Estimated by a model fitted to DFT

[ML-predicted HSE06 hybrid DFT] h-BN [P63/mmc], Fe on B's site next to a vacancy of N (remark: shallow levels aren't counted): ε(0/+) − Ev = 1.46 eV
[ML-HSE06 hybrid DFT] α-Al2O3 [R-3c, rhombohedral], missing oxygen atom paired with a substitutional lithium impurity at the aluminum site: E_bind for (Li_{Al}–v_{O})^•• formed from Li_{Al}^× + v_{O}^•• (positive means attraction) = 1.29 eV
[estimated r2SCAN meta-GGA] Ga1 P1, interstitial tantalum (Ta_{i}) diffusion, charge state +3: migration barrier = 1.85 eV
[surrogate HSE06 hybrid DFT] InGaZnO4 [P2/m], Ge on Zn's site next to Li on In's site, an ordered alloy (remark: shallow levels aren't counted): ε(0/+) − Ev = 0.51 eV
[ML-predicted HSE06 hybrid DFT] alpha-quartz SiO2 [P3221, trigonal], sodium interstitial defect paired with a substitutional phosphorus impurity at the silicon site: E_bind for neutral defects (positive means attraction) = 3.72 eV
[surrogate HSE06 hybrid DFT] monoclinic ZrO2 [P21/c], N on O's site next to interstitial vanadium (V, which isn't a vacancy): E_bind for Fermi level at the host's own trapped hole's level (positive means attraction) = -1.78 eV
[estimated HSE06 hybrid DFT] Hf1 O2 [Pca21, orthorhombic], substitutional tungsten impurity at the hafnium site paired with a substitutional rhenium impurity at the hafnium site: E_bind for Fermi level at the host's own trapped hole's level (positive means attraction) = -0.7 eV
[estimated HSE06 hybrid DFT] ordered Hf0.5Zr0.5O2 [Pc, monoclinic], substitutional zinc impurity at the hafnium site paired with a substitutional arsenic impurity at the oxygen site, atomically ordered alloy (remark: shallow levels aren't counted): ε(3+/5+) − Ev = 1.36 eV
[surrogate r2SCAN meta-GGA] WC-type TaN, manganese–vacancy pair moving on the nitrogen sublattice: migration barrier = 4.79 eV
[ML-estimated HSE06 hybrid DFT] hexagonal La2O3 [P-3m1], P on O's site next to Te on O's site (remark: shallow levels aren't counted): Ec − ε(3−/−) = 0.1 eV
[ML-r2SCAN meta-GGA] bixbyite In2O3, interstitial molybdenum (Mo_{i}) diffusion, charge state +2: migration barrier = 1.64 eV
[surrogate r2SCAN meta-GGA] Te1 Zn1, fluorine–vacancy pair moving on the tellurium sublattice, charge state +3: migration barrier = 1.36 eV
[ML-estimated r2SCAN meta-GGA] Al, phosphorus–vacancy pair moving on the aluminum sublattice: migration barrier = 1.32 eV
[ML-HSE06 hybrid DFT] Ga1 N1, chlorine interstitial defect paired with a substitutional chlorine impurity at the nitrogen site (remark: shallow levels aren't counted): ε(+/3+) − Ev = 1.34 eV
[surrogate HSE06 hybrid DFT] Mg1 O1, nickel interstitial defect paired with a substitutional lanthanum impurity at the magnesium site: E_bind for (La_{Mg}–Ni_{i})^• formed from La_{Mg}^• + Ni_{i}^× (positive means attraction) = 0.17 eV
[surrogate HSE06 hybrid DFT] zinc-blende Si0.5Ge0.5 [F-43m, cubic], oxygen interstitial defect paired with a carbon interstitial defect, atomically ordered alloy (remark: shallow levels aren't counted): ε(−/0) − Ev = 1.09 eV
[ML-predicted HSE06 hybrid DFT] zinc-blende ZnS [F-43m, cubic], substitutional strontium impurity at the zinc site paired with a substitutional tin impurity at the zinc site (remark: shallow levels aren't counted): ε(2−/0) − Ev = 3.34 eV
[ML-estimated HSE06 hybrid DFT] C [Fd-3m], Sb on C's site next to Si on C's site (remark: shallow levels aren't counted): ε(−/+) − Ev = 5.03 eV
[ML-estimated HSE06 hybrid DFT] In1 P1, substitutional silicon impurity at the indium site paired with a substitutional carbon impurity at the indium site (remark: shallow levels aren't counted): ε(0/2+) − Ev = 1.03 eV
[ML-estimated HSE06 hybrid DFT] β-Si3N4 [P63/m, hexagonal], missing silicon atom paired with a substitutional tellurium impurity at the nitrogen site: E_bind for (Te_{N}–v_{Si})′ formed from Te_{N}^• + v_{Si}′′ (positive means attraction) = 5.44 eV
[ML-HSE06 hybrid DFT] Al1 N1, substitutional scandium impurity at the aluminum site paired with a substitutional beryllium impurity at the aluminum site (remark: shallow levels aren't counted): ε(−/0) − Ev = 1.04 eV
[ML-predicted HSE06 hybrid DFT] Cu2 O1 [Pn-3m, cubic], nickel interstitial defect paired with a hydrogen interstitial defect: E_bind for neutral defects (positive means attraction) = 0.5 eV
[surrogate HSE06 hybrid DFT] 4H-SiC, iron interstitial defect paired with a substitutional titanium impurity at the silicon site: E_bind for (Ti_{Si}–Fe_{i})^× formed from Ti_{Si}^× + Fe_{i}^× (positive means attraction) = 0.69 eV
[ML-estimated HSE06 hybrid DFT] beta-Ga2O3 [C2/m], F on O's site next to Zr on Ga's site: E_bind for (F_{O}–Zr_{Ga})^•• formed from F_{O}^• + Zr_{Ga}^• (positive means attraction) = -0.62 eV
[surrogate HSE06 hybrid DFT] Ca1 F2 [Fm-3m, cubic], nitrogen interstitial defect paired with a substitutional cadmium impurity at the calcium site (remark: shallow levels aren't counted): ε(3−/−) − Ev = 8.91 eV
[estimated HSE06 hybrid DFT] Al1 As1, interstitial argon (Ar_{i}) diffusion, charge state 0: migration barrier = 1.15 eV
[estimated HSE06 hybrid DFT] anatase TiO2, interstitial tantalum (Ta_{i}) diffusion, charge state +2: migration barrier = 1.71 eV
[estimated r2SCAN meta-GGA] rock-salt ZrN, zinc–vacancy pair moving on the zirconium sublattice: migration barrier = 3.44 eV
[ML-estimated HSE06 hybrid DFT] tungstenite (WS2) [P63/mmc, hexagonal], chromium interstitial defect paired with a sulfur antisite on the tungsten site: E_bind for (S_{W}–Cr_{i})^× formed from S_{W}′ + Cr_{i}^• (positive means attraction) = 2.24 eV
[ML-estimated HSE06 hybrid DFT] Se1 Zn1, interstitial bromine (Br_{i}) diffusion, charge state +1: migration barrier = 0.83 eV
[ML-predicted HSE06 hybrid DFT] zinc-blende GaSb [F-43m], Sn on Ga's site next to Te on Sb's site: E_bind for (Sn_{Ga}–Te_{Sb})^•• formed from Sn_{Ga}^• + Te_{Sb}^• (positive means attraction) = -0.31 eV
[surrogate HSE06 hybrid DFT] diamond cubic Si [Fd-3m], Ag on Si's site next to interstitial C: E_bind for (Ag_{Si}–C_{i})^× formed from Ag_{Si}^× + C_{i}^× (positive means attraction) = 1.44 eV